These calculated values have been blurred a little, so none is exact

According to approximate HSE06, the Zr_Al-N_i complex in 2H-AlN has a transition level below conduction band (+2/+1) of 4.69 eV.
According to approximate HSE06, the nearest-neighbour configuration of the B vacancy and the As monovacancy in zinc-blende BAs (remark: v_As–v_B(-2) can rearrange into a lower defect; v_As–v_B can rearrange into a lower defect) has a depth of the -2/-3 level below the CBM of 0.08 eV.